formula  space group  case  method  ionization energy [eV]
CaPO₃F (100)  P2₁/c, No. 14  from the bulk band edges  ML-HSE06 hybrid DFT  8.0
zinc tin telluride (Zn₂SnTe₄)  Pmn2₁, No. 31  (100) surface, from the bulk band edges  ML-HSE06 hybrid DFT  5.4
Mg₂ZrPt intermetallic  F4̄3m, No. 216  (110) surface, from the bulk band edges  ML-HSE06 hybrid DFT  4.0
copper manganese oxide (Cu₆Mn₉O₂₀)  P1̄, No. 2  (2̄12) surface, from the bulk band edges  ML-HSE06 hybrid DFT  6.0